ordered Ba₀.₅Ca₀.₅Rh₂Si₂(11-1) surface in C2 by ML-r2SCAN -> specific surface energy 1.22 J/m2
BaSiTe₃(01-1) surface in P-1 by ML-r2SCAN+rVV10 -> specific surface energy 0.29 J/m2
Zr₂Sn(101) surface in I4/mcm by ML-r2SCAN -> specific surface energy 1.60 J/m2
KCu₂CrS₂F₃(001) surface in P-4 by ML-r2SCAN -> specific surface energy 0.25 J/m2